Q: What does ML-r2SCAN give for Ta$_2$NbRh$_6$ in Cc?
A: The heat capacity per unit mass at constant volume and 298 K is 0.20 J g⁻¹ K⁻¹.

Q: What does ML-r2SCAN give for SnP$_2$ in I-43m?
A: The heat capacity per unit mass at constant volume and 298 K is 0.37 J g⁻¹ K⁻¹.